tetragonal Nb₃B₂(100)/orthorhombic perovskite NaMgF₃(101) interface by ML-r2SCAN+rVV10 (remark: this method failed a lab check) -> interfacial work of separation 1.14 J/m^2
Sr₅Ag₂Zn [I4/mcm, no. 140] by ML-r2SCAN -> predicted band gap 0.00 eV
orthorhombic PtSi(011)/hexagonal Ru(101̄1) interface by ML-r2SCAN+rVV10 (remark: this method failed a lab check) -> interfacial work of separation 3.94 J/m^2
TiTe₂ contact to 1L-GeSe by ML-r2SCAN+rVV10 -> energy per unit area to separate the interface into unrelaxed slabs 0.33 J/m^2
amorphous Ni90Nb10 oxide by ML-r2SCAN with HSE06's shift (remark: a learned potential made the glass; this method failed a lab check) -> predicted band gap energy by the Tauc method 3.95 eV
RbTaB2O6 [Pmn21], (010) surface by ML-r2SCAN -> surface energy 0.47 J/m^2
Pt2ZrSe4 [I41/a], neutral Se vacancy, Se-rich by ML-r2SCAN+rVV10 -> E_form 2.81 eV
Sc₂AsS(211) surface [P4/mmm, no. 123] by ML-r2SCAN -> WF 3.25 eV
Mg₂ZnP₂ [P3m1, no. 156], aluminum at the magnesium position by ML-r2SCAN with HSE06 band edges (remark: further charges may be stable) -> (0/+) level relative to the valence band maximum 1.65 eV
Ta2Se on α-Ga2O3(0001) by ML-r2SCAN with HSE06 band edges (remark: this method failed a lab check) -> E_c − E_F at the interface 0.74 eV
amorphous Si86Ti14 oxide by ML-r2SCAN with HSE06's shift (remark: a learned potential made the glass; this method failed a lab check) -> predicted band gap energy by the Tauc method 5.12 eV
La₃Au₇ [Cmmm, no. 65] by ML-PBEsol+SOC -> bulk resistivity at room temperature 55 μΩ·cm